Estimates for ideal, clean interfaces

| Compound | Functional | Work of separation [J/m^2] |
|---|---|---|
| dysprosium chloride (001) deposited on iridium triarsenide (110) | surrogate r2SCAN+rVV10 | 0.55 |
| V₆Si₅(010) deposited on niobium arsenide (001) | surrogate r2SCAN+rVV10 | 4.51 |